Machine-learning estimates, not calculations

* rhombohedral Ni<sub>3</sub>C(01-12) on a cubic LaB<sub>6</sub>(111) substrate: ML-estimated r2SCAN+rVV10 work of separation 3.07 J/m^2
* cubic LaCd(110) on a monoclinic Nb<sub>2</sub>Se<sub>3</sub>(10-1) substrate: ML-estimated r2SCAN+rVV10 work of separation 1.63 J/m^2
* RuAl(110) bonded to SnO2-ended BaSnO<sub>3</sub>(001): ML-estimated r2SCAN+rVV10 (remark: this method failed a lab check: a work of adhesion's change between two substrates) work of separation 2.18 J/m^2
* CsCl-type TbMg(110) on an orthorhombic Ca<sub>3</sub>SiO(100) substrate: ML-estimated r2SCAN+rVV10 (remark: this method failed a lab check: work of separation) work of separation 1.03 J/m^2
* cubic GaSb(100) on a tetragonal PbTiO<sub>3</sub>(210) substrate: ML-estimated r2SCAN+rVV10 work of separation 1.03 J/m^2
* Pbcn W2C(101) on Cmce LaOS(110): ML-estimated r2SCAN+rVV10 (remark: this method failed a lab check: work of separation) work of separation 2.9 J/m^2
* Hf(0001) on SrHfO3(001) (orthorhombic perovskite structure): ML-estimated r2SCAN+rVV10 (remark: this method failed a lab check: a work of adhesion's change between two substrates) work of separation 2.18 J/m^2
* monoclinic TaAs<sub>2</sub>(10-1) on an orthorhombic BaPd(010) substrate: ML-estimated r2SCAN+rVV10 work of separation 1.53 J/m^2
* Im-3m V(100) on Fm-3m Co2FeGa(100): ML-estimated r2SCAN+rVV10 work of separation 4.87 J/m^2
* P-3m1 TiTe2(0001) on Pm-3m MgPd(110): ML-estimated r2SCAN+rVV10 work of separation 1.19 J/m^2
* CuAu(101) on Ta-ended TaN(0001) (ε-TaN structure): ML-estimated r2SCAN+rVV10 (remark: this method has passed no lab check, and failed one on pairs that react) work of separation 4.52 J/m^2
* Bi(0001) on TaSi2(0001) (C40 structure): ML-estimated r2SCAN+rVV10 (remark: this method has passed no lab check, and failed one on pairs that react) work of separation 1.23 J/m^2